Surrogate-model predictions

Calculations on a nearest-neighbor pair of Sb replacing an Al atom and a C atom occupying an Al site in wurtzite AlN with ML-predicted HSE06 yield a complex binding energy, C_Al(+1) + Sb_Al(0) → C_Al–Sb_Al(+1) of 1.54 eV.
Calculations on C on Si's site next to Nb on Si's site in 4H-SiC with surrogate HSE06 yield a binding energy associated with C_Si(0) + Nb_Si(0) → C_Si–Nb_Si(0) of 0.37 eV.
With surrogate HSE06, we obtain for a Li_i interstitial beside interstitial hydrogen in ZrSiO4 [I41/amd] a binding energy (positive if they attract) (H_i(-1) + Li_i(+1) → H_i–Li_i(0)) of 0.9 eV.
With estimated HSE06, we obtain for the Hf_Ga-Hf_Ga pair in wurtzite GaN an energy released by the reaction Hf_Ga(+1) + Hf_Ga(+1) + e⁻ → Hf_Ga–Hf_Ga(+1) of -0.17 eV.
With ML-estimated DFT-HSE06, we obtain for vanadium in an interstitial position neighboring a substitutional Si atom in alpha-Ge a binding energy (positive if they attract) (Fermi level at the valence band's top) of 0.04 eV.
With ML-estimated HSE06, we obtain for tin at an aluminum site paired with an oxygen interstitial in α-Al2O3 a fixed-charge binding energy (q = +2) of -0.35 eV.
With ML-estimated HSE06, we obtain for P at a Ga site paired with Re on the In site in In0.5Ga0.5As, with In and Ga in alternate (001) planes (the real alloy is mostly random) a binding energy, neutral complex from neutral partners of 0.28 eV.
Calculations on Pd on C's site next to Sn on C's site in C [Fd-3m] with ML-estimated HSE06 yield a binding energy for all-neutral constituents of 0.82 eV.